Estimated by a model fitted to DFT

[ML-predicted HSE06] GaP (F-43m), migration of interstitial Mn, zinc-blende, charge 0: migration barrier = 0.55 eV
[ML-predicted HSE06] Hf0.5Zr0.5O2 in hafnia's polar orthorhombic form, with Hf and Zr in alternate (001) planes, Ta_Zr-W_Hf complex (remark: shallow levels aren't counted): E(-4/-5) − E_VBM = 5.46 eV
[estimated HSE06] zinc-blende SiGe, K interstitial beside Ag replacing a Ge atom, an ordered alloy: binding energy (positive if they attract) (Fermi level at the valence band's top) = 0.37 eV
[ML-predicted HSE06] wurtzite AlN (P63mc), substitutional Ca on the Al sublattice paired with Mn replacing an Al atom: binding energy (positive if they attract) (Ca_Al(-1) + Mn_Al(0) → Ca_Al–Mn_Al(-1)) = 0.3 eV
[ML-HSE06] 4H-SiC, B_Si substitutional defect directly beside substitutional Re on the C site: binding energy (positive if they attract) (between neutral defects) = 4.23 eV
[ML-HSE06] zinc-blende InP (F-43m), Ag on the In site next to Ba replacing an In atom (remark: shallow levels aren't counted): E_C − ε(+1/0) = 1.21 eV
[surrogate HSE06] crystalline InGaZnO4, with Ga and Zn ordered in rows, Sb on Ga's site next to Zr on Zn's site: binding energy (Fermi level at mid-gap) = -1.13 eV
[ML-predicted HSE06] La2O3 (P-3m1), Br_O + V_O complex with charge +3, hexagonal: kinetic barrier to long-range diffusion = 1.6 eV
[ML-predicted HSE06] bulk 2H-MoS2, Si on Mo's site next to Si on S's site: binding energy associated with Si_Mo(-1) + Si_S(-1) → Si_Mo–Si_S(-2) = 0.84 eV
[estimated HSE06] alpha-Al2O3 (R-3c), B on Al's site next to Li on Al's site: complex binding energy with E_F at the conduction band's bottom = -1.13 eV
[ML-r2SCAN] SiO2, Re interstitial carrying total charge 0, α-quartz: energy barrier for diffusion (excluding formation) = 1.11 eV
[ML-estimated HSE06] silicon, chromium atom at an interstitial site beside a cobalt atom at an interstitial site: neutral complex dissociation energy = 0.58 eV